A fitted model's guesses for known or invented materials (not simulated directly).

We ran ML-r2SCAN on Ra3Ti10H2C2N6 [P4/mmm] and found that its ρ(300 K) is 45 μΩ-cm.
We ran ML-r2SCAN on Hf4ZrC4 [C2/m] and found that its ρ(300 K) is 18 μΩ-cm.
When TiPo2 [P-3m1] is calculated with ML-PBEsol+SOC, the ρ(300 K) is 63 μΩ-cm.
We ran ML-PBEsol on Sr4LaTm2Si9 [R-3] and found that its ρ(300 K) is 102 μΩ-cm.
We ran ML-r2SCAN on TaTeS [P2/m] and found that its ρ(300 K) is 109 μΩ-cm.
When Mg2MoB4 [R-3m] is calculated with ML-PBEsol, the ρ(300 K) is 13 μΩ-cm.
We ran ML-r2SCAN on Mg6MnSi4Ge4Os [R-3m] and found that its ρ(300 K) is 61 μΩ-cm.
We ran ML-r2SCAN on LaMo2Al2B [P4/mmm] and found that its ρ(300 K) is 48 μΩ-cm.
When ZrTa2C3 [C2/c] is calculated with ML-PBEsol, the ρ(300 K) is 16 μΩ-cm.
When CrAuAl2 [P-1] is calculated with ML-r2SCAN, the ρ(300 K) is 33 μΩ-cm.
When CsBa14Y2Tl7O8 [Pmmm] is calculated with ML-r2SCAN, the ρ(300 K) is 85 μΩ-cm.
We ran ML-r2SCAN on Ca2FePdO6 [P2_1/c] and found that its ρ(300 K) is 98 μΩ-cm.